Estimates, from a fitted model

# ML-estimated ionization potential [electron volts]; ML-estimated enthalpy of formation from the elements [eV/atom]; ML-estimated volume per atom [Å³/atom]; ML-estimated Debye temperature Θ_D [K]; ML-estimated thermal conductivity λ [W/(m K)]
SnH₆NCl₃O = 6.8 -0.79 14.32 220 0.68
OH₁₂Au₂Ca₄N₈ = 4.8 -0.56 11.00 320 2.47
As0.1P0.9 = 5.3 -0.04 19.95 300 9.0
Te₀.₉₉Se₀.₀₁ (P3₂21) = 5.4 -0.02 34.2 150 1.81
SrZn₂As₀.₁₅P₁.₈₅ = 4.7 -0.8 20.9 360 4.32
Cs3As2I9 = 5.8 -0.9 43.8 110 0.317
CsInSn₂O₆ = 6.0 -2.0 14.84 390 4.28
K₂PdI₆ = 6.1 -0.8 38.0 110 0.69
Cu1.56Li0.44SnS3 = 5.5 -0.58 20.3 290 1.93
HgBCl₅ = 8.6 -0.9 26.3 130 0.68
I₀.₂₆₈Rh₀.₄₀₂S₂ = 5.6 -0.28 22.9 240 3.37
Li₂Se₀.₇₅S₀.₂₅ = 5.8 -1.5 17.28 420 5.6
MgAsTe₃ = 5.4 -0.40 29.6 190 0.99
CoCIO = 6.0 -0.52 22.1 170 3.58
PrCrI6 = 6.1 -1.1 37.6 130 0.57
Sr₄Sb₂Te = 3.3 -1.4 35.4 210 0.99
HfPH6Br3N = 6.5 -0.74 16.82 180 1.20
ZrO0.31Se1.69 = 6.2 -1.8 22.8 230 3.24
KGa₂AuBr₆Cl₄ = 7.8 -1.1 31.6 120 0.499
Co₂Sn₃S₃ = 5.3 -0.44 18.81 340 4.83
BSeCuF = 5.7 -1.0 15.97 220 3.39
SrMg₂P₂ = 4.6 -1.1 23.2 420 6.9
AuPS₃ = 6.5 -0.20 24.5 150 2.25
Mg3AlN3 = 4.6 -1.1 11.96 680 7.4